Estimates for ideal, clean interfaces

hexagonal Ta$_{4}$AlC$_{3}$(0001)/tetragonal BaAu$_{2}$O$_{4}$(110) by ML-estimated r2SCAN+rVV10 (remark: this method failed a lab check: work of separation) → work of separation W$_{sep}$ 4.41 J/m2
body-centered cubic Li(100)/cubic BeSe(100) by ML-estimated r2SCAN+rVV10 (remark: this method failed a lab check: work of separation) → work of separation W$_{sep}$ 1.1 J/m2
cubic ScS(100)/hexagonal Ru(10$\bar{1}$0) by ML-estimated r2SCAN+rVV10 → work of separation W$_{sep}$ 2.79 J/m2
I4/mmm Mn3Ga(001) on Cmce Ba2PdF6(100) by ML-estimated r2SCAN+rVV10 (remark: this method failed a lab check: work of separation) → work of separation W$_{sep}$ 1.28 J/m2